Properties predicted by machine learning for real and hypothetical materials (not first-principles results)

We ran ML-r²SCAN+rVV10 on Sr4ScPoTe2Br5 (R-3m, rhombohedral) and found that its hole effective mass is 1.1 mₑ.
When In0.64Si0.22Ta0.14O1.75 glass is calculated with ML-r²SCAN+rVV10 (remark: a learned potential made the glass), the material density is 6.2 g/cm³.
We ran ML-r²SCAN+rVV10 on I4/mmm TiAl3(001) on P213 PtAl(100) (remark: this method failed a lab check) and found that its interfacial work of separation is 3.3 J/m2.
When the (02-21) surface of GdNi12P6 (R-3m) is calculated with an ML model of the study of adsorption in HSE06+D4 (starting from r²SCAN's structures), the HSE06-D4 E_ad of Cl is -1.9 eV.